# Properties predicted by machine learning for possibly hypothetical materials

Calculations on InAs0.9375P0.0625/In0.3125Al0.5625Ga0.125As on GaAs(001) with ML-HSE06 with spin–orbit coupling (remark: this method failed a lab check) yield a VBO (InAs0.9375P0.0625 relative to In0.3125Al0.5625Ga0.125As) of 0.5 eV.
With ML-DFT (r2SCAN), we obtain for Ba3Ti2Al5Ni4Pd6 in P3m1, No. 156 an estimated bandgap of 0.0 eV.
Calculations on monolayer HfSe2 on Al(100) with ML-r2SCAN+rVV10 yield an energy per unit area to separate the interface into unrelaxed slabs of 0.4 J/m^2.
Calculations on Sr3Ca2Te5O20 in Cc, No. 9 with ML-DFT (r2SCAN) yield a G of 47 GPa.
Calculations on amorphous In69Sr26W5 oxide with ML-r2SCAN+rVV10 (remark: a learned potential made the glass) yield a formation energy relative to the pure elements of -2.1 eV per atom.
Calculations on a dilute Rh solute in Cr in Im-3m, No. 229 with ML-DFT (r2SCAN) yield a heat of solution ΔH_sol from the pure element of 0.2 eV.
With ML-DFT (r2SCAN), we obtain for Hf4ON3 in P-3m1 an E_form of -2.0 eV per atom.
Calculations on CaMnSe2 in Pmc21, No. 26 with ML-r2SCAN+rVV10 yield a hole mass of 2.8 m_e.
Calculations on Mg3Zn12AlOF31 in P1, No. 1 with ML-PBE0 yield a static ε_r of 8.
Calculations on a dilute Ir solute in Zn in I41/amd, No. 141 with ML-DFT (r2SCAN) yield a heat of solution ΔH_sol from the pure element of -0.5 eV.
Calculations on a dilute Ir solute in Re in Fm-3m with ML-DFT (r2SCAN) yield a heat of solution ΔH_sol from the pure element of -0.6 eV.
With ML-DFT (r2SCAN), we obtain for a-Sc21.5Al9.2Si7.7O61.5 (remark: a learned potential made the glass) an estimated bandgap with tail states of 4.2 eV.
Calculations on a BiGaW2O8(010) slab in P-1, No. 2 (from the bulk band edges) with ML-DFT (r2SCAN) yield an ionization potential (IP) of 4.3 eV.
Calculations on NiCo4VS8 in R3m, No. 160 with ML-r2SCAN+rVV10 yield a compression modulus of 122 GPa.
With ML-r2SCAN, averaged at 300 K, over all directions, we obtain for LiZnBeBiTe4 in R-3, No. 148 an average hole effective mass of 0.7 m_e.
Calculations on amorphous La2Si2O7 on Si with ML-r2SCAN with hybrid band edges (remark: a learned potential made the glass; this method failed a lab check) yield a conduction band offset (barrier for electrons) of 2.4 eV.